Estimates, from a fitted model

For each compound: ML-estimated heat of formation [eV per atom]; ML-estimated coefficient of thermal conductivity [W/(m K)]; ML-estimated Debye temperature [kelvin]; ML-estimated average atomic volume [Å³ per atom]; ML-estimated volume modulus [GPa]
Rb₂Ni₃WO₇ is -1.76 2.56 317 14.7 76
Mn₂TiIn is -0.21 12.1 338 16.0 100
Zn₉.₉Co₂Au₁.₁ is -0.16 35.9 305 14.1 110
RhAl₀.₉₉Ge₀.₀₁ is -1.11 88 497 13.3 200
Ag₈SnTe₆ is -0.17 0.268 142 26 42
BeH₃ is -0.04 16.5 679 8.2 15
MgH₂SeO₅ is -1.51 2.73 440 10.6 48
TbCoTe3 is -0.85 1.20 203 25 53
BaPrBr₄ is -2.32 0.62 163 33 26
Sn3O5 is -1.78 6.6 358 14.0 73
YNi₈Ir₁₀ is -0.13 21.9 343 13.8 250
Lu₆Hf₉Sc₃Ni₂Sn is -0.28 6.1 207 23 78
Tb₂Se₃ (terbium(III) selenide) is -2.11 1.36 239 25 75
Ti₀.₆₇Sn₀.₃₃O₂ is -2.83 10.4 681 10.9 210
CaH₂MoO₅ (C2/c) is -2.07 2.34 372 11.9 49
KAsF4 is -2.51 1.03 209 17.0 14
K₄CuSnCl₁₀ is -1.67 0.73 182 27 15
BaHoMgSr₂In is -0.25 1.01 165 38 24
TaGa₁.₇Zn₁.₃ is -0.23 27.5 368 15.4 130
CsCuClBr₂ is -1.26 0.56 133 30 15
KNbSiO is -1.35 7.0 352 19.1 71
MgNb is 0.06 33.1 345 19.4 80
BrCl is -0.12 1.24 128 31 7.5
RbPd₂F₅ is -1.93 2.21 240 15.9 45